Formula  Space group  Method  Predicted SOC-corrected band gap [eV]
potassium metaantimonate  Pnma  ML-r2SCAN  2.28
Cl8CrLi6  I4/mmm  ML-r2SCAN+U+rVV10  1.33
Sr2AcTaN4  Pmn21  ML-HSE06  2.45
ordered BaPt2Ga1.5In0.5  P-4m2  ML-r2SCAN  0.00
SiPb3O8  Ia-3  ML-HSE06  1.13
C12H12N2Br2  P-1  ML-r2SCAN+rVV10  3.45
Ca2Ge3Pt4V  P-4m2  ML-r2SCAN  0.00
B6H8O5  P2/c  ML-HSE06  7.28
ordered K1.5Li1.5Cd2F7  I4/mmm  ML-r2SCAN  4.56
NiO6PuY  P-31c  ML-HSE06  2.54
Ir6MnW5  Immm  ML-r2SCAN  0.00
Ba2GaO6Sb  Ccc2  ML-HSE06  3.19
Co2RhSbSc  I4mm  ML-r2SCAN  0.00
Hf3Ba5  C2/m  ML-r2SCAN  0.00
Hg9Se6SrTe4  P63mc  ML-r2SCAN+rVV10  0.00
KPaH2Br8  P-1  ML-r2SCAN+rVV10  2.11
BiF14Nb2  C2  ML-HSE06  2.49
Al2InSb3  Imm2  ML-r2SCAN+rVV10  1.04
Gd3In4  R-3  ML-r2SCAN  0.00
F15HfLi2Rh3  P42/nnm  ML-r2SCAN  1.50
Au3B2Co2GdO12  Im-3  ML-r2SCAN+U  1.58
Cl9F5HfPb3RaRb2  I4mm  ML-r2SCAN+rVV10  3.41
Nb3Ta3Zr  P21/m  ML-r2SCAN  0.00
BeCdTe2  Pmmm  ML-HSE06  1.57
Sr2ZnSb2  Ibam  ML-r2SCAN+rVV10  0.28
Al12Ga8La4O45Y6  Ima2  ML-HSE06  5.73
AgCd2AlTe4  I-42m  ML-r2SCANh  1.74
Mn7O24Sb3  P1  ML-HSE06  1.78
Hf4Ag2MoPt5W2  P3m1  ML-r2SCAN  0.00
ordered K2Rb0.5Na0.5AlH2F4  I4/mmm  ML-HSE06  6.81
Fe3Si2Sn  P6/mmm  ML-r2SCAN  0.00
SbSe3Y  Cmc21  ML-HSE06  1.31